Surrogate-model predictions

Ti₃Se₄(101̄0) covered by Pt₂Si(101)
functional: ML-estimated r2SCAN+rVV10
work per unit area to separate the interface into two free surfaces: 1.7 J/m2

Cr₃C(010) covered by NdHg(111)
functional: ML-estimated r2SCAN+rVV10
work per unit area to separate the interface into two free surfaces: 3.5 J/m2